Crystal; Space group; Functional; Reflectance at 550 nm [%]
PdTa7; P-6m2; ML-DFT-r2SCAN; 60
Sr2Pd4GeSn3; R3m; ML-DFT-r2SCAN; 66
PdAuSb3; Pm; ML-DFT-r2SCAN; 67
In2PdMg; I4_1/amd; ML-DFT-r2SCAN; 73
AgNbSn6; I-43m; ML-DFT-r2SCAN; 63
Al2Zr4La; I4/mmm; ML-DFT-r2SCAN; 55
InZn2Al4; R-3m; ML-DFT-r2SCAN; 88
Sc4AsSe2S; P2/m; ML-DFT-r2SCAN; 19
BaSc3Zn8; P3m1; ML-DFT-r2SCAN; 55
Fe3InSnTe2; R-3m; ML-DFT-r2SCAN; 46
IrMoZnMgCa; P3m1; ML-DFT-r2SCAN; 53
Ga3CrTe4; P-3m1; ML-DFT-r2SCAN; 34
Al6Zn2Ba; P4/mmm; ML-DFT-r2SCAN; 76
Ni4CdB; P6/mmm; ML-DFT-r2SCAN; 56
Rh5PtHf2; Pbam; ML-DFT-r2SCAN; 44
Sn6V6Zr; P6/mmm; ML-DFT-r2SCAN; 47
Bi5Pd2Mg4; P2/m; ML-DFT-r2SCAN; 72
Al8PdY2; Immm; ML-DFT-r2SCAN; 58
Y9Tl2NiSn3Ge2; P-6m2; ML-DFT-r2SCAN; 45
Ga3Cu2Sc2; C2/m; ML-DFT-r2SCAN; 53
SnTi; Fm-3m; ML-DFT-r2SCAN; 46
Pt4Ag2Ga2Zn2Y5; P2/m; ML-DFT-r2SCAN; 51
AlAuCu2Ca; Immm; ML-DFT-r2SCAN; 74
ZnZr4B; P4/mcc; ML-DFT-r2SCAN; 56
Pt21Ir3Al8Y14Gd2; P6_3/mmc; ML-DFT-r2SCAN; 50
Ta7Hf5C8; R3m; ML-DFT-r2SCAN; 48
BiLaY; I4/mmm; ML-r2SCAN+rVV10; 38
La4GePAu2; P2/m; ML-r2SCAN+rVV10; 38
ZnScMn2; P4mm; ML-DFT-r2SCAN; 50
CrPdBaSe3; P2_1/m; ML-r2SCAN+rVV10; 30
ZnFeIrY; I-4m2; ML-DFT-r2SCAN; 53
Mn2Al2Pt3Au6; Cmme; ML-DFT-r2SCAN; 59